Approximate values: calculated results with some random noise added.

Our approximate r2SCAN meta-GGA estimate of the per-defect segregation energy for a Σ3(111) grain boundary in W with its roomy atom taken out and its tight atom taken out is about -3.2 eV.
Using approximate r2SCAN meta-GGA, we find that the per-defect segregation energy for the S-doped Rh Σ27(115) grain boundary (open substitutional site) is about -0.86 eV.
In the case of the sulfur-decorated Σ5(210) grain boundary of copper (solute in interstice 1, 2-fold supercell), the per-defect segregation energy from approximate LDA (Quantum ESPRESSO, on a learned potential's structure) is -1.1 eV.
Checked the approximate r2SCAN (Ansatz, on a learned potential's structure, coarse mesh, spin orbit: True) per-defect segregation energy for the N-doped W Σ5(100) twist GB (interstitial site 2) and got -3.18 eV.
Based on approximate r2SCAN meta-GGA, the per-defect segregation energy for a Σ13(134) Mo grain boundary with O at interstitial site 3, O substituted at the loose site and a vacancy at the tight site is estimated at about -1.88 eV.
The approximate r2SCAN meta-GGA number for the per-defect segregation energy of Cu Σ3(110) twist GB with C_i at site 2 is about -0.64 eV.
[approximate r2SCAN meta-GGA] The per-defect segregation energy for a Σ = 3 (111) boundary in copper with one S_Cu (large-volume site) and one vacancy V_Cu (small-volume site) per 7× cell is -0.32 eV.
Approximate r2SCAN meta-GGA | the second structural variant of the Σ19(116) boundary in molybdenum with sulfur segregated to interstitial position 3 | per-defect segregation energy | about -3.09 eV
Density functional theory with approximate r2SCAN (Ansatz, on a learned potential's structure, mesh ang: 32) puts the per-defect segregation energy for the Σ13(320) GB of Mo (one V_Mo each at the loosely and tightly packed sites) at -1.6 eV.
The per-defect segregation energy that approximate r2SCAN meta-GGA assigns to a (10-11) grain boundary in Ru with O at interstitial sites 2 and 3 is -1.9 eV.
When a Σ11(332) GB in Mo with interstitial C at site 1 is treated with approximate r2SCAN meta-GGA, the per-defect segregation energy is about -2.29 eV.
The entry for a Σ11(113) GB in Ir with interstitial Si at site 1 records the approximate r2SCAN meta-GGA per-defect segregation energy as about -0.56 eV.
The approximate LDA (VASP, mesh ang: 32) data give the per-defect segregation energy for the P-doped Co Σ11(113) GB (tight substitutional site) as about 0.48 eV.
In the approximate LDA (Quantum ESPRESSO, on a learned potential's structure) description of a Σ11(113) GB in Ir with interstitial H at site 1, the per-defect segregation energy is about -0.5 eV.
With exchange and correlation described by approximate r2SCAN (Ansatz, relaxing), the per-defect segregation energy for a Σ5(310) grain boundary in Mo with C in hole 2 and C for its roomy atom, in a 2-fold cell is about -0.06 eV.
For the per-defect segregation energy of a Σ17(410) grain boundary in Cu with C in hole 1 and C in hole 2 and C in hole 3 and C for its roomy atom, approximate LDA (Quantum ESPRESSO, on a learned potential's structure) yields about -1.37 eV.
